Formula & Symmetry & Case & Method & Result \\
\hline
LiReO3 & P2/c & (010) surface & ML-RPBE & *CO adsorption energy ΔE from RPBE -0.70 eV \\
Cr$_{3}$Sb$_{5}$ & Cmmm & (221)-oriented surface & ML-RPBE & adsorption energy of atomic hydrogen at the GGA-RPBE level 0.11 eV \\
CdCl$_{6}$F$_{2}$NbRb$_{2}$ & Ama2 & - & ML-HSE & estimated energy band gap 2.45 eV \\
AuGaO$_{2}$ & R$\bar{3}$m & $\mathrm{V_{Au}}$ migration, ion charge: 1, path: the easiest & ML-r2SCAN on a learned potential's paths & activation barrier for hopping 0.97 eV \\